Machine-learning estimates for known or invented materials:

[ML-DFT-r2SCAN] monoclinic Ag₃Ca₂SbO₆ in No. 12: vibrational free energy (600 K) = -88 meV/atom
[ML-DFT-r2SCAN] orthorhombic lead cobalt niobium oxide PbCo₂Nb₂O₉ in No. 36: vibrational free energy (600 K) = -58 meV/atom